Au2GaBi (Pmmn)
functional: ML-DFT (r2SCAN)
bulk modulus B: 84 GPa

GaAsHBr (P3m1, #156)
functional: ML-rev-vdW-DF2
enthalpy of formation: -0.31 eV atom⁻¹

a-Dy0.7La0.3O1.5/GaN gate stack
functional: ML-r2SCAN with hybrid band edges
remark: a learned potential made the glass; this method failed a lab check; 4f levels left out
CBM of Dy0.7La0.3O1.5 relative to GaN: 1.45 eV

Sc(0001) on In2O3(110) (bixbyite structure)
functional: ML-r2SCAN+rVV10 with HSE06 band edges
n-type Schottky barrier height: -0.58 eV

GdK2F5 (Pnma, #62)
functional: ML-hybrid DFT (HSE06)
high-frequency dielectric constant: 2.08

AlAsP (25% P)/In0.1875Al0.8125As0.625P0.375 interface (substrate: InP(001))
functional: ML-HSE06+SOC
remark: this method failed a lab check
CBM of In0.1875Al0.8125As0.625P0.375 relative to AlAs0.75P0.25: 0.11 eV

1L-PdS2 contacted by Co(0001)
functional: ML-r2SCAN+rVV10
work of adhesion W_adh for rigid separation: 2.22 J m-2

Li5MgAlSi (R3m)
functional: ML-DFT (r2SCAN)
bulk modulus B: 34.2 GPa

InSiTe (R-3m), Br on Te's site
functional: ML-hybrid DFT (HSE06)
remark: further charges may be stable
(1+/0) thermodynamic transition level above the valence band edge: 0.87 eV

73SiO2–23WO3–4TiO2 glass (mol%)
functional: ML-r2SCAN with HSE06's shift
remark: a learned potential made the glass; this method failed a lab check
predicted Tauc-plot optical bandgap: 4.60 eV

K0.5Na0.5NbO3/BaHf0.25Ti0.75O3 interface (substrate: KTaO3(001))
functional: an ML model of a dielectric-dependent hybrid+SOC
remark: this method failed a lab check
CBM of BaHf0.25Ti0.75O3 relative to K0.5Na0.5NbO3: 0.40 eV

Ga18Te49Se19S14 glass
functional: ML-r2SCAN+rVV10
remark: a learned potential made the glass
Young's modulus: 22.7 GPa